formula  functional  remark  result
gadolinium indate (11-20) [P63cm] on top of hafnium oxide (001) [P42/nmc], lattice match 2  ML-r2SCAN+rVV10 with HSE06 band edges  4f levels left out  conduction-band edge of GdInO3 above that of HfO2 -2.11 eV
GaO2H(100) [Pnma] on top of germanium(100) [Fd-3m]  ML-r2SCAN+rVV10 with HSE06 band edges  -  conduction-band edge of GaO2H above that of Ge 0.31 eV
bismuth tetratitanate (201) [C2/c] on top of BaAgSb(10-10) [P63/mmc]  ML-r2SCAN+rVV10 with HSE06 band edges  -  conduction-band edge of Bi2Ti4O11 above that of BaAgSb -0.40 eV
molybdenum disulfide (0001) [P63/mmc] on top of SnSb2Te4(0001) [R-3m]  ML-r2SCAN+rVV10 with HSE06 band edges  -  conduction-band edge of MoS2 above that of SnSb2Te4 0.39 eV